Approximate values from a learned model for real and hypothetical materials (not first-principles results).

| Compound | Space group | System | Method | Remark | Result |
|---|---|---|---|---|---|
| fcc Pt(111)/monoclinic HfZrO<sub>4</sub>(001) [ferroelectric hafnia (100)] interface, fit 2 | - | - | ML-r2SCAN+rVV10 | this method failed a lab check | work of separation W<sub>sep</sub> 1.47 J/m^2 |
| Sr(001)/HfC(110) (rock salt type) stack | - | - | ML-r2SCAN+rVV10 | this method failed a lab check | work of separation W<sub>sep</sub> 2.45 J/m^2 |
| a-Ta<sub>0.41</sub>Si<sub>0.32</sub>Y<sub>0.27</sub>O<sub>x</sub>N<sub>y</sub> (N/(N+O) = 0.24) | - | - | ML-r2SCAN+rVV10 | a learned potential made the glass | Young's modulus 111 GPa |
| TlLu<sub>2</sub>CuS<sub>4</sub> | Pnnm, orthorhombic | (010) facet, from the bulk band edges | ML-r2SCAN | - | valence band maximum below the vacuum level 4.28 eV |